Estimated by a model fitted to DFT

estimated r2SCAN+rVV10 gives NbN (10-11) [P-6m2] grown on Cu2GeTe3 (121) [Imm2] an interfacial work of separation of 2.38 J m-2.